SrMg2Al6C6 in P-3m1, (0001) surface / an ML model of the study of adsorption in HSE06+D4 (starting from r2SCAN's structures) / CO adsorption energy (HSE06+D4): -1.5 eV
Pb2ZrTiO6 in R3m, Cl on O's site / ML-r2SCAN with HSE06 band edges (remark: further charges may be stable) / E(+/0) - E_VBM: 3.3 eV
glassy Sb–Se (7 at.% Sb and 93 at.% Se) / an ML model of a learned potential / mass per unit volume: 4.3 g/cm³
In0.25Ga0.75As0.4375P0.5625/In0.25Ga0.75As0.6875P0.3125 interface grown on GaAs(001) / ML-HSE06+SOC (remark: this method failed a lab check) / VBO (In0.25Ga0.75As0.4375P0.5625 relative to In0.25Ga0.75As0.6875P0.3125): -0.1 eV
C11H11NO6 in #2 / ML-r2SCAN+rVV10 / compression modulus: 16 GPa
BaSn2Bi in #123 / ML-r2SCAN, quasi-harmonic to first order / r²SCAN orientation-averaged coefficient of linear thermal expansion at room temperature: 24 ppm/°C
BiScS3 in #161, S vacancy hopping, ion charge: -2, path: the easiest / ML-r2SCAN on a learned potential's paths / migration barrier: 0.6 eV
crystalline HfNi/amorphous Al2O3 / ML-r2SCAN meta-GGA (remark: a learned potential made the glass) / unrelaxed work of adhesion: 3.8 J/m²
Ca4Bi2O9 in P63/m, (11-22) surface, from the bulk band edges / ML-r2SCAN meta-GGA / valence band maximum below the vacuum level: 6.2 eV
Nb6Ir2B9 in Fmmm / ML-r2SCAN meta-GGA / plasma energy: 3.3 eV
amorphous SiO2/HfO2 stack with an oxide layer whose cations are 50% cesium and 50% thorium / ML-r2SCAN meta-GGA (remark: a learned potential made the glass; this method failed a lab check; the HfO2 is largely crystalline) / ΔVT: -1.16 V
H8RhC3N5O6 in #1 / ML-r2SCAN and r2SCAN+rVV10 / static dielectric constant: 4.8